Neural-network predictions for known or invented materials (not simulated directly):

GaIn3Ca11Se17 [Pc, monoclinic], at 300 K / ML-r2SCAN+rVV10 / isotopically pure lattice thermal conductivity 0.77 W/(m K)
AuCrS2 [Pmmn], at 300 K / ML-r²SCAN / isotopically pure lattice thermal conductivity 17.5 W/(m K)
CdInAsTe [R3m], at 300 K / ML-r2SCAN+rVV10 / isotopically pure lattice thermal conductivity 6.6 W/(m K)
BeCdMg2Se4 [Fddd, orthorhombic] / ML-r²SCAN / mean lattice thermal conductivity with one isotope of each element at 300 K by the Boltzmann equation in r2SCAN 4.4 W/(m K)